Estimates, from a fitted model

Columns: ML-estimated formation enthalpy [eV/at.]; ML-estimated Debye temperature [K]; ML-estimated melting point T_m [K]
KH<sub>2</sub>Br<sub>2</sub>O<sub>7</sub> | -0.49 244 464
Na3MoN3 | -0.47 389 1033
La<sub>6</sub>MnS<sub>14</sub>Ge<sub>2</sub> | -1.87 278 1589
BaKF3 | -3.67 281 1324
KH<sub>2</sub>NO<sub>3</sub> | -0.89 263 494
Cs<sub>2</sub>ErAgBr<sub>6</sub> | -1.88 136 966
KAu<sub>4</sub>F<sub>13</sub> | -1.32 162 517
CsGdAlP<sub>2</sub>HO<sub>9</sub> | -2.91 401 1335
Eu<sub>4</sub>NiSi | -0.40 170 994
Co<sub>0.29</sub>Zn<sub>0.71</sub>O | -1.63 449 1810
Zr<sub>3</sub>Zn<sub>6</sub>Ga<sub>4</sub>O<sub>18</sub> | -2.53 502 1866
Ba(Bi<sub>19</sub>O<sub>29</sub>)<sub>2</sub> | -1.25 230 1169
Sm2Pb2S7 | -1.25 231 1314
Pr<sub>3</sub>Ga | -0.39 170 1190
HPO<sub>2</sub> | -1.64 277 350
Ga3Si2I3O7 | -2.14 258 1210
La<sub>2</sub>B<sub>29</sub> | -0.30 1072 2427
Cs2Sc2IrCl12 | -1.94 159 809
LiCBrO | -1.21 202 533
Gd<sub>5</sub>Sn<sub>3</sub> | -0.81 219 1958
Na3WS3N | -0.95 218 958
Lu<sub>0.9</sub>Fe<sub>6</sub>Sn<sub>5.75</sub>Si<sub>0.25</sub> | -0.15 345 1346
CsPdF<sub>4</sub> | -2.08 193 789
Tm<sub>4</sub>AuNi | -0.54 194 1361
Tl<sub>4</sub>C<sub>3</sub> | 0.91 175 774
TaH<sub>2</sub> | -0.16 394 1309
Pt<sub>0.01</sub>Sn<sub>1.03</sub>Te<sub>0.99</sub> | -0.31 201 1047
Zn<sub>0.29</sub>Co<sub>2.71</sub>O<sub>4</sub> | -1.37 547 1753
ordered Cs<sub>1.5</sub>K<sub>0.5</sub>MoS<sub>4</sub> | -1.09 154 963
Fe<sub>0.5</sub>Be<sub>0.5</sub>S<sub>1.33</sub> | -0.79 388 1316
Cs2Na2GeO4 | -1.94 259 1147
BAl3 | -0.07 546 1083